Approximate values from a learned model for real and hypothetical materials.

Calculations on Bi2ZrSnS6 (space group Pmn2_1, orthorhombic) with ML-DFT-r2SCAN yield a CBM effective mass of 0.65 m0. With ML-DFT-r2SCAN, we obtain for Zr4NS5 (space group C2/m, monoclinic) a ΔHf of -1.79 eV per atom. With ML-r²SCAN+U, we obtain for BaRuTeO6 (space group P312, trigonal) a CBM effective mass of 11.2 m0. With ML-r²SCAN+rVV10, we obtain for a bilayer of Re3Se4Cl (remark: this method failed a lab check) an interfacial work of separation of 0.339 J/m^2. With ML-r²SCAN+U+rVV10 and HSE06, we obtain for Mn3Al2TlCl14 (space group I-4, tetragonal) a clamped-ion dielectric permittivity ε(∞) of 2.83. Calculations on P6422 TaSi2(10-10) on P2/c ZnWO4(110) with ML-r²SCAN+rVV10 with HSE06 band edges (remark: this method failed a lab check) yield a Schottky barrier Φn of 0.38 eV. With ML-r²SCAN+U, we obtain for Mg7NiO8(111) (space group P4/nmm, tetragonal) an E_vac − E_VBM of 4.89 eV. Calculations on YMnBi2(10-12) (space group P6_3/mmc, hexagonal) with ML-DFT-r2SCAN yield a workfunction of 3.94 eV.